{"formula": "In0.1875Ga0.8125As/In0.125Ga0.875As0.625P0.375 on GaP(001)", "xc": "ML-HSE06 + spin-orbit coupling", "remark": "this method failed a lab check", "electron barrier from the first layer into the second [eV]": 0.22}
{"formula": "In0.1875Al0.6875Ga0.125N/In0.0625Al0.25Ga0.6875N heterostructure, strained to GaN (0001)", "xc": "ML-HSE06 + spin-orbit coupling", "remark": "this method failed a lab check", "electron barrier from the first layer into the second [eV]": -0.13}
{"formula": "In0.3125Al0.6875P/In0.3125Al0.6875As heterostructure, strained to InP (001)", "xc": "ML-HSE06 + spin-orbit coupling", "remark": "this method failed a lab check", "electron barrier from the first layer into the second [eV]": 0.30}
{"formula": "Cd0.625Mg0.375Se/In0.6875Al0.3125P heterostructure, strained to GaAs (001)", "xc": "ML-HSE06 + spin-orbit coupling", "remark": "this method failed a lab check", "electron barrier from the first layer into the second [eV]": 0.57}
{"formula": "AlP0.0625Sb0.9375/Al0.375Ga0.625As0.1875Sb0.8125 heterostructure, strained to AlAs0.25Sb0.75 (001)", "xc": "ML-HSE06 + spin-orbit coupling", "remark": "this method failed a lab check", "electron barrier from the first layer into the second [eV]": -0.14}
{"formula": "In0.8125Ga0.1875As/In0.6875Al0.3125As0.625P0.375 heterostructure, strained to GaAs (001)", "xc": "ML-HSE06 + spin-orbit coupling", "remark": "this method failed a lab check", "electron barrier from the first layer into the second [eV]": 0.58}
{"formula": "In0.1875Al0.4375Ga0.375As/In0.125Al0.5625Ga0.3125As on GaAs(001)", "xc": "ML-HSE06 + spin-orbit coupling", "remark": "this method failed a lab check", "electron barrier from the first layer into the second [eV]": 0.09}
{"formula": "AlP0.25Sb0.75/InAs0.8125Sb0.1875 heterostructure, strained to InAs (001)", "xc": "ML-HSE06 + spin-orbit coupling", "remark": "this method failed a lab check", "electron barrier from the first layer into the second [eV]": -1.02}